Rough figures, taken from calculations and perturbed at random.

The approximate hybrid DFT (HSE06) functional places the transition level below conduction band (-2/-3) for Al on Ga's site next to a vacancy of In in InGaZnO4 (P2/m, an ordered alloy) (remark: Al_Ga–v_In(-2) can rearrange into a lower defect; Al_Ga–v_In can rearrange into a lower defect) at about 1.38 eV.
Next is a substitutional nitrogen impurity at the oxygen site complexed with a substitutional tin impurity at the hafnium site (N_O–Sn_Hf) in monoclinic HfO2, where approximate hybrid DFT (HSE06) puts the transition level below conduction band (+1/-1) at about 3.76 eV.
Entry for a substitutional carbon atom complexed with a vacancy (C_Si–V_Si) in diamond cubic Si (Fd-3m): approximate hybrid DFT (HSE06) transition level below conduction band (+1/0) = 1.06 eV.
Checked the approximate hybrid DFT (HSE06) transition level below conduction band (0/-2) for Y on Hf's site next to Y on Zr's site in HfZrO4 (Pc, an ordered alloy) and got 4.97 eV.
The approximate hybrid DFT (HSE06) prediction for the transition level below conduction band (0/-1) of B on N's site next to B on N's site in h-BN (P63/mmc) is 1.33 eV.
In approximate hybrid DFT (HSE06), the transition level below conduction band (+4/+2) associated with Cl on O's site next to Ta on Zr's site in monoclinic ZrO2 (P21/c) is about 4.9 eV.
Approximate hybrid DFT (HSE06) puts the transition level below conduction band (+1/0) for a substitutional beryllium impurity at the gallium site complexed with a substitutional lithium impurity at the gallium site (Be_Ga–Li_Ga) in wurtzite GaN (P63mc) (remark: the host may rearrange around Be_Ga–Li_Ga(+1); the host may rearrange around Be_Ga–Li_Ga(0)) at about 3.12 eV.
What does approximate hybrid DFT (HSE06) give for the transition level below conduction band (-2/-3) of a substitutional antimony impurity at the tin site complexed with a tin-site vacancy (Sb_Sn–V_Sn) in rutile SnO2 (remark: Sb_Sn–v_Sn can rearrange into a lower defect)? about 0.6 eV.
Note on a substitutional lithium impurity at the gallium site complexed with a substitutional silicon impurity at the gallium site (Li_Ga–Si_Ga) in β-Ga2O3: transition level below conduction band (0/-1) with approximate hybrid DFT (HSE06) is about 3.29 eV.
Q: What is the approximate hybrid DFT (HSE06) transition level below conduction band (-1/-2) for a substitutional tantalum impurity at the molybdenum site complexed with a sulfur-site vacancy (Ta_Mo–V_S) in 2H-MoS2? A: about 0.3 eV.
At the approximate hybrid DFT (HSE06) level, the transition level below conduction band (+3/+2) for F on C's site next to vanadium (V, which isn't a vacancy) on Si's site in 4H-SiC (P63mc) is about 2.3 eV.
This section concerns a substitutional germanium impurity at the gallium site complexed with a substitutional zirconium impurity at the gallium site (Ge_Ga–Zr_Ga) in beta-Ga2O3 (C2/m) (remark: at or just beyond a band edge in HSE06), whose transition level below conduction band (+2/0) in approximate PBE0 is about 0.54 eV.
The transition level below conduction band (+2/+1) that approximate hybrid DFT (HSE06) assigns to a substitutional barium impurity at the hafnium site complexed with a substitutional niobium impurity at the hafnium site (Ba_Hf–Nb_Hf) in baddeleyite-type HfO2 (remark: the host may rearrange around Ba_Hf–Nb_Hf(+2); a lower state of Ba_Hf–Nb_Hf(+2) may be missing; the host may rearrange around Ba_Hf–Nb_Hf(+1)) is 5.87 eV.
